Predictions of a model fitted to DFT for possibly hypothetical materials (not simulated directly):

* film of CuZn(110) on rhombohedral trifluoride-structured AlF3(11−20): ML-r2SCAN+rVV10 (remark: this method failed a lab check) interface separation energy 0.26 J/m2
* interface of ZnCdSe (Zn fraction 0.5625) with In0.8125Ga0.1875As0.75P0.25, coherently strained to (001)-oriented Zn0.75Cd0.25Se: ML-HSE06 with spin–orbit coupling (remark: this method failed a lab check) valence-band offset (Zn0.5625Cd0.4375Se minus In0.8125Ga0.1875As0.75P0.25) -0.85 eV